Approximate values from a learned model for possibly hypothetical materials

Ti3Pd on a ZrO2 substrate / ML-r²SCAN (remark: a learned potential made the glass) / unrelaxed interfacial separation energy per unit area 4.09 J/m²
CdNi on a HfO2 substrate, with 2 interfacial O atoms per nm² / ML-r²SCAN (remark: a learned potential made the glass) / unrelaxed interfacial separation energy per unit area 1.86 J/m²